hexagonal BN (0001)/CaAl$_4$O$_7$ (110) heterojunction by ML-r2SCAN+rVV10 with HSE06 band edges -> VBM of BN relative to CaAl$_4$O$_7$ 0.54 eV
C2 Mo1 (R$\bar{3}$m, rhombohedral), interstitial C diffusion, path: the easiest by ML-r2SCAN on a learned potential's paths -> E$_{mig}$ 0.87 eV
Ca1 Ir3 Mo3 Si4 Y1 (C2/m, monoclinic) by ML-r2SCAN meta-GGA -> K$_0$ 172 GPa
amorphous SiScAlO$_x$N$_y$ (Si:Sc:Al = 75:20:5, O:N = 93:7) by ML-r2SCAN meta-GGA (remark: a learned potential made the glass) -> E$_{form}$ -2.90 eV atom⁻¹
CaGa electrode on amorphous HfO$_2$ by ML-r2SCAN meta-GGA (remark: a learned potential made the glass) -> unrelaxed work of separation 2.65 J m⁻²
Ca9 Ga3 Sb11 Si1 (P$\bar{1}$, triclinic) by ML-r2SCAN+rVV10 -> total (electronic + ionic) dielectric constant 20.9
GaN (F-43m), Ga migration by the vacancy mechanism, charge: 3, path: the easiest by ML-r2SCAN on a learned potential's paths -> E$_{mig}$ 2.12 eV
Cd1 F8 Na2 Ti1 (Cmmm, orthorhombic), (010) slab by ML-r2SCAN meta-GGA -> surface energy 0.28 J m⁻²